crystal & method & n-type Schottky barrier [eV] \\
\hline
Pt(111) on Y2O3(110) (bixbyite structure) & ML-r2SCAN+rVV10 with HSE06 band edges & 3.10 \\
TiAl(101)/spinel-structured MgGa$_2$O$_4$(001) interface & ML-r2SCAN+rVV10 with HSE06 band edges & 0.79 \\
Hf(0001)/rock salt-structured LiF(001) interface & ML-r2SCAN+rVV10 with HSE06 band edges & 4.86 \\
Y(0001) on CaWO4(001) (scheelite structure) & ML-r2SCAN+rVV10 with HSE06 band edges & 0.88 \\
Pb(111)/olivine-structured Mg$_2$SiO$_4$(100) interface & ML-r2SCAN+rVV10 with HSE06 band edges & 3.43 \\
Nb(110)/fluorite-structured ThO$_2$(110) interface & ML-r2SCAN+rVV10 with HSE06 band edges & 1.92 \\
AgMg(110) on PbF2(110) (fluorite structure) & ML-r2SCAN+rVV10 with HSE06 band edges & 1.65 \\
Al3Sc(111) on Na2O(110) (antifluorite structure) & ML-r2SCAN+rVV10 with HSE06 band edges & 0.12 \\